# Neural-network predictions for possibly hypothetical materials

FrNiCl3 (P63/mmc) | ML-r²SCAN+U+rVV10 | hole eff. mass: 4 m₀
cubic AlLaF6 (#225) | ML-r²SCAN | hole eff. mass: 5 m₀
La2YH3O6 (P-1) | ML-r²SCAN | hole eff. mass: 4 m₀
monoclinic C5H5Ag2Cl2BrTe (#14) | ML-r²SCAN+rVV10 | hole eff. mass: 2.7 m₀
monoclinic VTi3Er2Br18 (#15) | ML-r²SCAN+U+rVV10 | hole eff. mass: 15 m₀
triclinic W3Sn4Ti2O19 (#2) | ML-r²SCAN | hole eff. mass: 3 m₀
monoclinic KFr7P16 (#12) | ML-r²SCAN+rVV10 | hole eff. mass: 4 m₀
CsRu10Au4I18 (P-1) | ML-r²SCAN+rVV10 | hole eff. mass: 5 m₀
tetragonal LiBMo2O8 (#82) | ML-r²SCAN | hole eff. mass: 5 m₀
monoclinic PbLa2I8 (#12) | ML-r²SCAN+rVV10 | hole eff. mass: 1.4 m₀
tetragonal PbRb2Cl2F4 (#139) | ML-r²SCAN+rVV10 | hole eff. mass: 4 m₀
orthorhombic Bi4Ca6Br6O9 (#72) | ML-r²SCAN | hole eff. mass: 1.8 m₀